Output of a DFT surrogate for real and hypothetical materials (not calculations)

| Crystal | Functional | Unrelaxed work of adhesion [J m⁻²] |
|---|---|---|
| monolayer ZrS3 on graphite | ML-r2SCAN+rVV10 | 0.3 |
| monolayer GaSe on Bi(01-12) | ML-r2SCAN+rVV10 | 0.3 |
| monolayer MoSe2 on Ni(110) | ML-r2SCAN+rVV10 | 1.4 |
| IrTe$_2$ contact to MoSe$_2$ monolayer | ML-r2SCAN+rVV10 | 0.3 |
| monolayer MoSSe (S side down) on Ga(010) | ML-r2SCAN+rVV10 | 0.5 |
| monolayer MoSe2 on Mo(111) | ML-r2SCAN+rVV10 | 1.7 |
| VSe$_2$ contact to PbI$_2$ monolayer | ML-r2SCAN+rVV10 | 0.2 |
| PtTe contact to antimonene monolayer | ML-r2SCAN+rVV10 | 0.4 |
| NiAl(110) contact to GaSe monolayer | ML-r2SCAN+rVV10 | 0.3 |
| monolayer MoSSe (Se side down) on VN(100) | ML-r2SCAN+rVV10 | 0.6 |
| monolayer ZrSe2 on Au(100) | ML-r2SCAN+rVV10 | 0.7 |
| HfTe$_2$ contact to SnSe monolayer | ML-r2SCAN+rVV10 | 0.3 |
| TiN(100) contact to WS$_2$ monolayer | ML-r2SCAN+rVV10 | 0.7 |
| In(001) contact to SnO monolayer | ML-r2SCAN+rVV10 | 0.3 |
| Ru(10$\bar{1}$0) contact to PtTe$_2$ monolayer | ML-r2SCAN+rVV10 | 2.3 |
| monolayer MoSe2 on Ag(111) | ML-r2SCAN+rVV10 | 0.7 |